Estimates, from a fitted model

# ML-estimated Young's modulus [GPa]
Zr3Mn2C2N3: 288
Mo₀.₆W₀.₄C₀.₉₇: 608
cubic Mo₀.₈W₀.₂ (#229): 349
Ti₀.₅₁Cr₀.₄₉C: 450
Cu₃Hf₄BaO₁₂: 235
IrLaNO2: 189
VErH₄: 121
Co₅Sn₃: 180
Ta1.75Mn1.25: 260
Hf₀.₇₁Nb₀.₂₉B₂: 555
EuCo4.69Cr0.31 (P6/mmm): 133
RhTcV₂Nb: 249
Ba₅Si₄: 44.2
MnCuO₄N₄: 34.9
Cu₂InFe: 97
Ca₃Br₂O₂: 68
H₀.₄₅₉Ti₀.₀₈₁Ta₀.₂₂Mn₀.₂₄N: 145
YbNbTaTiZrC5: 388
Al₆P: 104
Si₀.₉Sn₀.₁: 132
ordered CoTa₀.₅Nb₀.₅O₄: 243
Ti₀.₈W₀.₂C: 502
Sn₅Ga₆: 72
Ta₀.₈Mn₂.₂: 239